Surrogate-model predictions

{"compound": "P-6m2 ZrTe(10-10) on Cmce CoGe2(110)", "method": "ML-r2SCAN+rVV10", "work of separation (WoS) [J/m²]": 1.08}
{"compound": "Fm-3m HfC(100) on Fm-3m PtIn2(111)", "method": "ML-r2SCAN+rVV10", "work of separation (WoS) [J/m²]": 1.34}